Learned estimates of DFT results for known or invented materials

At the ML-r2SCAN+rVV10 with HSE06 band edges level, the Fm3̄m aluminum(100)/P2₁3 iron monosilicide (110) interface, fit 3 (remark: this method failed a lab check) shows a Schottky barrier height for electrons of 0.73 eV. According to ML-r2SCAN+rVV10 with HSE06 band edges, the P6₃/mmc Ti₂AlN(0001)/P2₁2₁2 As₂SO₆(001) interface (remark: this method failed a lab check) has a Schottky barrier height for electrons of 3.02 eV.